# Surrogate-model predictions for real and hypothetical materials

When F on S's site in Ag2GaAlS4 (I-4) (in the growth that favours it most) is calculated with ML-r2SCAN with HSE06 band edges (remark: further charges may be stable), the formation energy (EF = Eg/2) is 1.70 eV.
When a Be-on-Li antisite (BeLi) in BeCa2Li4N6Si2 (C2/m, no. 12) (in the growth environment that most promotes this defect) is calculated with ML-r2SCAN with HSE06 band edges (remark: further charges may be stable), the formation energy (EF = Eg/2) is 0.70 eV.
When a Cd-on-Se antisite (CdSe) in BeCd3Se4 (I-42m, no. 121) (in the growth environment that most promotes this defect) is calculated with ML-r2SCAN+rVV10 with HSE06 band edges (remark: further charges may be stable), the formation energy (EF = Eg/2) is 1.63 eV.
When Zn on the Al site (ZnAl) in AlAs (F-43m, no. 216) (in the growth environment that most promotes this defect) is calculated with ML-r2SCAN with HSE06 band edges (remark: further charges may be stable), the formation energy (EF = Eg/2) is 0.06 eV.